Estimates for ideal, clean interfaces

R-3 ZnSnF6(01-12) with a P2_12_12 Pd7Se4(100) overlayer by surrogate r²SCAN+rVV10 (remark: this method failed a lab check: work of separation) -> work of separation 0.56 J/m²
K(110) on LaGaO3(120) (orthorhombic perovskite structure) by surrogate r²SCAN+rVV10 (remark: this method failed a lab check: a work of adhesion's change between two substrates) -> work of separation 0.76 J/m²
P-4m2 InGaAs2(112) [zincblende (110)] with a Fd-3m Fe3O4(110) overlayer by surrogate r²SCAN+rVV10 (remark: this method failed a lab check: work of separation) -> work of separation 1.07 J/m²
Pm-3m Ni3Si(111) on Fm-3m Ni(100) by surrogate r²SCAN+rVV10 -> work of separation 4.5 J/m²